Calculated results with some random noise added

Compound	Symmetry	Case	Theory	Remark	Result
hexagonal GaN	-	Be interstitial beside B substituting for Ga	approximate HSE06	-	binding energy (positive if they attract) (Fermi level at the valence band's top) 0.92 eV
InGaZnO4	P2/m	Sn occupying one In site next to one Zn atom in place of a host Ga atom, an ordered alloy	approximate HSE06	-	binding energy (positive if they attract) (between neutral defects) 2.7 eV
HfZrO4	Pc	substitutional Sc on the Hf site directly beside N at a site normally held by O, an ordered alloy	approximate HSE06	the host may rearrange around N_O–Sc_Hf(+4); the host may rearrange around N_O(+5); N_O(+5) may not be converged	binding energy (attraction positive) for N_O(+5) + Sc_Hf(-1) → N_O–Sc_Hf(+4) 1.49 eV
4H-SiC	-	Mg on Si's site next to interstitial C	approximate HSE06	Mg_Si–C_i can rearrange into a lower defect	stabilization energy of the pair in Mg_Si(-2) + C_i(+1) → Mg_Si–C_i(-1) 1.79 eV
bixbyite In2O3	-	Al_In-Mo_In complex	approximate HSE06	-	binding energy (positive if they attract) (between neutral defects) 0.49 eV
monoclinic ZrO2	P21/c	O atom at an interstitial site beside Ge on the Zr site	approximate HSE06	-	binding energy of the neutral pair 0.43 eV
In0.5Ga0.5As, with In and Ga in alternate (001) planes (the real alloy is mostly random)	-	C-on-As substitution adjacent to one Si atom in place of a host Ga atom	approximate HSE06	C_As–Si_Ga(0) can rearrange into a lower defect	binding energy for all-neutral constituents 0.79 eV
cubic BAs	F-43m	single Si atom replacing B as a nearest neighbour of Si substituting for B	approximate HSE06	-	association energy for Si_B(+1) + Si_B(+1) + e⁻ → Si_B–Si_B(+1) -0.21 eV
tetragonal SrTiO3	-	nearest-neighbour configuration of a vacant O site and one H atom in an interstitial position	approximate HSE06	sensitive to the host's soft mode; the perfect host can distort, which the reference lacks; the atom fills the vacancy	binding energy (positive if they attract) (Fermi level at the conduction band's bottom) 2.01 eV
alpha-Al2O3	R-3c	nearest-neighbor pair of a Zn_Al substitution and a Ge_Al substitution	approximate HSE06	-	binding energy for Ge_Al(-1) + Zn_Al(-1) → Ge_Al–Zn_Al(-2) -0.09 eV
β-Ga2O3	-	vacancy left by a missing Ga atom immediately neighbouring Ca substituting for Ga	approximate HSE06	Ca_Ga–v_Ga(0) can rearrange into a lower defect; Ca_Ga–v_Ga can rearrange into a lower defect; v_Ga can rearrange into a lower defect	binding energy for all-neutral constituents 2.27 eV
zinc-blende CdTe	-	nearest-neighbor pair of a Ga_Cd substitution and an As_Te substitution	approximate HSE06	-	reaction energy gain for As_Te(-1) + Ga_Cd(+1) → As_Te–Ga_Cd(0) 0.75 eV